These calculated values have been blurred a little, so none is exact

monoclinic HfO2, Al-on-Hf substitution and In substituting for Hf side by side; approximate HSE06 (remark: the host may rearrange around Al_Hf–In_Hf(0)); binding energy (positive if they attract) (Al_Hf(0) + In_Hf(0) → Al_Hf–In_Hf(0)) 1.55 eV